Please note that all values here are machine-learned estimates of the indicated method's results, not actual calculations or measurements. Some random noise has been added.

Result for a pair of adjacent defects in 1L-WSe₂ comprising substitutional O on the Se site and an adsorbed Mn atom, estimated hybrid DFT (HSE06) level, pair stabilization energy (energy saved by combining two neutral defects into a neutral complex): 0.9 eV.
Question: For interstitial Au next to interstitial Na in 3C-SiC (F-43m), what is the binding energy (positive if they attract) (between neutral defects) in estimated hybrid DFT (HSE06)? Answer: 2.8 eV.
As for the (Vac_O + Si_O) complex in cubic In2O3, the binding energy of the complex (neutral pair from neutral constituents, energy released on pairing) with estimated hybrid DFT (HSE06) comes out at 1.3 eV.
Based on estimated hybrid DFT (HSE06), the E_bind for neutral pair from neutral constituents (positive = bound) for the Ni_{i}–Sc_{Zr} complex in monoclinic ZrO2 (No. 14) is estimated at about 4.74 eV.
Note on Na_i-Ba_La in rhombohedral perovskite LaAlO3: association energy for neutral defects (positive means attraction) with estimated hybrid DFT (HSE06) is 4.53 eV.
In estimated hybrid DFT (HSE06), the defect-defect binding energy associated with a defect pair in 1L-MoS₂ with substitutional Pd on the Mo site next to the Zn_Mo substitutional defect (remark: all defects neutral) is 1.2 eV.
If you need the binding energy of the complex (positive if bound) for neutral pair from neutral constituents for the H_{O}–V_{O} center in ordered Hf0.5Zr0.5O2 (Pc, No. 7, an ordered alloy), estimated hybrid DFT (HSE06) gives about 2.35 eV.
The binding energy Eb (energy cost of separating the pair) for neutral pair from neutral constituents that estimated hybrid DFT (HSE06) assigns to Se on P's site next to interstitial Sc in zinc-blende GaP (F-43m) is -0.13 eV.
Method: estimated hybrid DFT (HSE06); property: binding energy Eb (neutral defects, isolated defects minus complex); structure: F on P's site next to H on P's site in zinc-blende GaP (F-43m); value: 2.4 eV.
Estimated hybrid DFT (HSE06) | the (Fe_In–Si_Zn) defect complex in InGaZnO4 (indium gallium zinc oxide) (P2/m, ordered alloy) | binding energy of the complex (positive = bound) for neutral pair from neutral constituents | 0.92 eV
System: interstitial Al next to interstitial Au in zinc-blende GaP (F-43m); functional: estimated hybrid DFT (HSE06); binding energy (positive if they attract) (between neutral defects): about 1.6 eV.
When a nearest-neighbor Sb_{Ga}–Al_{i} pair in GaAs (gallium(III) arsenide) is treated with estimated hybrid DFT (HSE06), the E_bind (energy cost of separating the pair) for neutral defects is 0.88 eV.
With exchange and correlation described by estimated hybrid DFT (HSE06), the binding energy (positive if they attract) (between neutral defects) for the Bi–P complex (Bi_N–P_N) in beta-silicon nitride is about 1.37 eV.
Within estimated hybrid DFT (HSE06), the E_bind for neutral defects (isolated defects minus complex) for the complex formed by a substitutional Al impurity at the Hf site and Zr in an interstitial position (Al_{Hf}–Zr_{i}) in ferroelectric orthorhombic hafnium(IV) oxide comes to 7.3 eV.
At the estimated hybrid DFT (HSE06) level, the E_bind (energy released on pairing) for neutral defects for the Ca_Al–Co_Al center in alpha-alumina (R-3c, no. 167) is 0.8 eV.
Estimated hybrid DFT (HSE06) predicts the binding energy Eb (neutral pair from neutral constituents, positive if bound) for the complex formed by C at the O position and Si at the O position in zinc oxide to be 3.1 eV.
The estimated hybrid DFT (HSE06) prediction for the binding energy for neutral pair from neutral constituents (positive means attraction) of a defect pair of Zn at an interstitial site and H at an interstitial site (Znᵢ–Hᵢ) in gallium arsenide (GaAs) is about 1.1 eV.
